compound; space group; case; theory; ionization energy [eV]
triclinic CaFe5Ir2O14Sc2; P1; (201) surface plane, from the bulk band edges; ML-r2SCAN; 4.6
monoclinic LuNb3O9; P21/m; (10-2) surface plane, from the bulk band edges; ML-r2SCAN; 7.9
monoclinic Ag2S2Se2SnSr; C2; (10-1) surface plane, from the bulk band edges; ML-HSE06; 5.0
triclinic AlFeRa2Sb2Te4Zn2; P-1; (001) surface plane, from the bulk band edges; ML-HSE06; 4.7
orthorhombic LuN3ScY; Cmcm; (100) surface plane, from the bulk band edges; ML-HSE06; 3.7
Cd4BeTe5; I-4; (101) surface, from the bulk band edges; ML-HSE06; 5.8
monoclinic Ca2O9Si3Zn; P21; (001) surface plane, from the bulk band edges; ML-r2SCAN; 7.2
monoclinic GeLi2Te3; Cc; (010) surface plane, from the bulk band edges; ML-r2SCAN; 5.4
SrZnCr(PO4)2; P-1; (-111) surface, from the bulk band edges; ML-r2SCAN+U; 4.9
monoclinic AgScSe3Sr; C2/m; (40-3) surface plane, from the bulk band edges; ML-HSE06; 4.7
rhombohedral Al6O12W; R-3; (01-12) surface plane, from the bulk band edges; ML-r2SCAN; 7.1
Na4Li2SnO5; I4mm; (100) surface, from the bulk band edges; ML-r2SCAN; 4.3